# Machine-learning estimates for possibly hypothetical materials (not first-principles results)

Within ML-r2SCAN+rVV10, monoclinic Sm<sub>6</sub>As<sub>3</sub>TeS<sub>2</sub> (space group #12) is found to have a plasma frequency of 4.1 eV.
Within ML-r²SCAN, orthorhombic Fe<sub>9</sub>Co<sub>8</sub>B<sub>2</sub> (space group #65) is found to have a plasma frequency of 4.2 eV.